ZnAl12O19(10-10) surface in #194 | ML-r²SCAN | ionization energy 6.41 eV
Ra4Zn4TeS3O4 in Amm2, (131) surface | ML-r²SCAN | ionization energy 4.08 eV
ordered MgS0.5Se0.5(110) surface in #65 | ML-r2SCAN+rVV10 | ionization energy 5.92 eV
La3PdSiSe7 in P63, (10-10) surface | ML-r²SCAN | ionization energy 5.00 eV
ordered Sn0.125Ge0.875Te(01-15) surface in #160 | ML-r2SCAN+rVV10 | ionization energy 4.65 eV
ScSiTe3 in R-3, (0001) surface | ML-r2SCAN+rVV10 | ionization energy 5.76 eV
AgAlSiS4(102) surface in #82 | ML-r²SCAN | ionization energy 6.20 eV
MgIn10Se10S6 in P4/nnc, (100) surface | ML-r2SCAN+rVV10 | ionization energy 6.09 eV
Tl3AgHBrKrF5(010) surface in #9 | ML-r²SCAN | ionization energy 5.97 eV
Ba2Y2Se5(101) surface in #14 | ML-r²SCAN | ionization energy 4.87 eV
Ca2Ba2As2O(001) surface in #139 | ML-r2SCAN+rVV10 | ionization energy 2.56 eV
K2HfW3O12(110) surface in #212 | ML-r²SCAN | ionization energy 7.14 eV
BaSrGe(100) surface in #12 | ML-r²SCAN | ionization energy 1.95 eV
LiYAl4C4(111) surface in #60 | ML-r²SCAN | ionization energy 3.60 eV
Au3LiTeS(110) surface in #199 | ML-r2SCAN+rVV10 | ionization energy 5.30 eV
BaBi2S2F4(102) surface in #139 | ML-r²SCAN | ionization energy 5.17 eV
Si7Se4S10(211) surface in #72 | ML-r2SCAN+rVV10 | ionization energy 5.98 eV
K10Al5ZnP9(001) surface in #11 | ML-r2SCAN+rVV10 | ionization energy 1.96 eV
GaTeI(100) surface in #14 | ML-r²SCAN | ionization energy 6.19 eV
CsCuCl2F(111) surface in #69 | ML-r2SCAN+rVV10 | ionization energy 6.24 eV
MoO3(10-1) surface in #15 | ML-r²SCAN | ionization energy 8.46 eV
BaGe4O9(10-10) surface in #150 | ML-r2SCAN+U | ionization energy 7.21 eV
InPS(010) surface in #14 | ML-r2SCAN+rVV10 | ionization energy 5.23 eV
Sr2BrF3(100) surface in #129 | ML-r²SCAN | ionization energy 6.42 eV
Sb2O2(SO4) in #15, (110)-oriented surface | ML-r²SCAN | ionization energy 6.42 eV
Li2PdSe2(015) surface in #71 | ML-r2SCAN+rVV10 | ionization energy 4.97 eV
Rb3Ag3Se8S4(010) surface in #13 | ML-r2SCAN+rVV10 | ionization energy 4.57 eV
AlVO2(OF)2(100) surface in #12 | ML-r2SCAN+rVV10 | ionization energy 8.35 eV
TlSF5(100) surface in #62 | ML-r2SCAN+rVV10 | ionization energy 7.39 eV
RbCu3As4O8(0001) surface in #164 | ML-r2SCAN+rVV10 | ionization energy 3.61 eV
Nd2Cd6S9(10-10) surface in #157 | ML-r²SCAN (remark: 4f levels left out) | ionization energy 6.03 eV
Ni2As2O7 in P21/c, (010) surface | ML-r2SCAN+U | ionization energy 7.77 eV